Estimates from a network trained on simulations for materials that may not exist (not calculations)

With ML-DFT (r2SCAN), we obtain for HfRu2Cu3B2O9N2 (P3) a bulk modulus of 185 GPa.
With ML-r²SCAN+rVV10, we obtain for Cs5Ca2Ce3TlCl22 (C2/c) a bulk modulus of 18.5 GPa.
Calculations on Fr2Rb2NaSnWO3F9 (R3m) with ML-DFT (r2SCAN) yield a bulk modulus of 30.8 GPa.
With ML-DFT (r2SCAN), we obtain for Tl2InCr2MnSe8 (C2/m) a bulk modulus of 37.0 GPa.
Calculations on Sr7ORu8F48 (P1) with ML-DFT (r2SCAN) yield a bulk modulus of 26.0 GPa.
With ML-DFT (r2SCAN), we obtain for Ag4Sr2Fe2Al2As5P (P-1) a bulk modulus of 66 GPa.
Calculations on Th3PaC4 (R-3m) with ML-DFT (r2SCAN) yield a bulk modulus of 151 GPa.
Calculations on AlCo6Si4B4Ru (Pm) with ML-DFT (r2SCAN) yield a bulk modulus of 240 GPa.